Estimates, from a fitted model

Note that the room-temperature ML-estimated thermal conductivity of F-43m Zn0.84Be0.04Mg0.12Se0.98S0.02 is 0.0462 W/(cm K). Note that the room-temperature ML-estimated ΔH_f of ErGaO4SnSr3 is -2.6 eV/atom.